Estimates, from a fitted model

For each compound: ML-estimated energy gap [eV]; ML-estimated Young's modulus [gigapascals]
Cu3NbS3.58Se0.42: 2.48 65
magnesium nickel titanium oxide Mg0.64Ni0.36TiO3: 2.92 240
Bi3AsSe7: 0.74 39
TlBi0.92Pr0.08SO: 1.27 42
Li14SnTe6O27: 4.18 120
VNiW0.0224Mo0.0056O3: 1.37 210
B0.99Si0.01: 1.87 430
RbAsSiS5: 2.63 27
B0.9Ga0.1: 1.89 360
Cd3SiI10: 2.91 18
zirconium titanium selenide Zr0.94Ti0.06Se2: 0.93 56
Co2Sc2Sr3S2O5: 1.68 130
PbBiO2N: 1.21 110
cesium zinc lanthanum oxide CsZn2La3O7: 4.28 120
ZnIn2Se2.8Te1.2: 1.73 47
strontium selenide SrSe2: 1.76 59
silver indium tin oxide AgIn0.8Sn0.2O2: 2.77 90
Cs3Bi1.72Sb0.28Br9: 2.53 18
RbSi2P3: 1.68 59
Ba3Sr0.95Hg0.05Sb2Se8: 1.58 43
K2.93Ag0.07SbSe4: 1.98 15
aluminum gallium nitride Al0.22Ga0.78N: 3.86 290
Mn0.75Co0.25Rh2O4: 1.85 150
tin scandium oxide Sn0.95Sc0.05O2: 3.97 260